Machine-learning estimates, not calculations

At the surrogate r2SCAN+rVV10 level, Y$_2$C (0001)/Sc$_2$C (0001) shows a work of separation of 1.98 J/m².
According to surrogate r2SCAN+rVV10, SrMg (110)/NdGa$_2$ (10$\bar{1}$1) has a work of separation of 1.62 J/m².
At the surrogate r2SCAN+rVV10 level, P21/c Pt5Se4(001) on Pnma La2TiO5(100) (remark: this method failed a lab check: work of separation) shows a work of separation of 0.92 J/m².
According to surrogate r2SCAN+rVV10, ScSe (100)/TiW (111) [bcc (111)] has a work of separation of 2.14 J/m².
At the surrogate r2SCAN+rVV10 level, Im-3m W(100) on P-3m1 SnS2(0001) (remark: this method failed a lab check: work of separation) shows a work of separation of 3.58 J/m².
According to surrogate r2SCAN+rVV10, AlB$_2$ (10$\bar{1}$1)/wurtzite CuI (10$\bar{1}$0) (remark: this method failed a lab check: work of separation) has a work of separation of 0.77 J/m².
According to surrogate r2SCAN+rVV10, NiB (010)/α-W (110) has a work of separation of 4.5 J/m².
According to surrogate r2SCAN+rVV10, Ru (10$\bar{1}$0)/CuSe$_2$ (101) has a work of separation of 3.25 J/m².
According to surrogate r2SCAN+rVV10, Pr$_2$O$_2$Te (103)/rhombohedral GeTe (11$\bar{2}$0) has a work of separation of 0.62 J/m².
According to surrogate r2SCAN+rVV10, Ni$_3$B (010)/TaN (11$\bar{2}$0) (P$\bar{6}$m2) has a work of separation of 4.32 J/m².
At the surrogate r2SCAN+rVV10 level, Pt (100)/NiS (10$\bar{1}$1) shows a work of separation of 2.72 J/m².
According to surrogate r2SCAN+rVV10, CoPt (001)/FePt (101) has a work of separation of 4.43 J/m².
According to surrogate r2SCAN+rVV10, Pt$_2$Si$_3$ (10$\bar{1}$0)/Ca (100) has a work of separation of 2.57 J/m².
At the surrogate r2SCAN+rVV10 level, NiCl$_2$ (0001)/Cu$_3$VS$_4$ (110) shows a work of separation of 0.27 J/m².
At the surrogate r2SCAN+rVV10 level, Pm-3m VIr3(100) on Fm-3m MgO(100) (remark: this method failed a lab check: work of separation) shows a work of separation of 1.2 J/m².
At the surrogate r2SCAN+rVV10 level, NbB (111)/PdSb$_2$ (111) shows a work of separation of 2.95 J/m².
According to surrogate r2SCAN+rVV10, Bi$_3$Se$_4$ (0001)/WSi$_2$ (110) has a work of separation of 1.47 J/m².
According to surrogate r2SCAN+rVV10, TiSi$_2$ (001) (Fddd)/HoAs (100) has a work of separation of 1.58 J/m².
At the surrogate r2SCAN+rVV10 level, Nb$_3$Ge (100)/Ni$_3$B (011) shows a work of separation of 4.92 J/m².
At the surrogate r2SCAN+rVV10 level, NaYS$_2$ (0001)/SrZn$_2$P$_2$ (0001) shows a work of separation of 0.75 J/m².
At the surrogate r2SCAN+rVV10 level, Fm-3m Fe3Si(110) on Im-3m W(110) shows a work of separation of 5.02 J/m².
At the surrogate r2SCAN+rVV10 level, Nb$_2$Se (001)/IrO$_2$ (101) shows a work of separation of 2.32 J/m².
At the surrogate r2SCAN+rVV10 level, ScB$_{12}$ (110)/Ti$_2$GaC (0001) shows a work of separation of 5.61 J/m².
At the surrogate r2SCAN+rVV10 level, P-6m2 ZrTe(10-10) on Pm-3m YbHg(110) shows a work of separation of 1.34 J/m².
At the surrogate r2SCAN+rVV10 level, PtSi (011)/NaErS$_2$ (0001) (remark: this method failed a lab check: work of separation) shows a work of separation of 0.62 J/m².
At the surrogate r2SCAN+rVV10 level, VTc (110)/K$_2$PtS$_2$ (001) (remark: this method failed a lab check: work of separation) shows a work of separation of 0.48 J/m².
At the surrogate r2SCAN+rVV10 level, Fddd TiGe2(010) on R-3c Ni3C(01-12) shows a work of separation of 3.58 J/m².
At the surrogate r2SCAN+rVV10 level, TaNi$_2$ (112)/Ta$_2$Ni (211) shows a work of separation of 5.3 J/m².
At the surrogate r2SCAN+rVV10 level, hexagonal BN (0001)/KBr (100) shows a work of separation of 0.25 J/m².
According to surrogate r2SCAN+rVV10, Fm-3m LiI(110) on F-43m GaSb(110) has a work of separation of 0.54 J/m².
According to surrogate r2SCAN+rVV10, Cu$_2$GeTe$_3$ (121)/BaMg$_2$Sb$_2$ (0001) (remark: this method failed a lab check: work of separation) has a work of separation of 0.61 J/m².
At the surrogate r2SCAN+rVV10 level, BaZnO$_2$ (01$\bar{1}$2)/cubic GeTe (100) shows a work of separation of 1.18 J/m².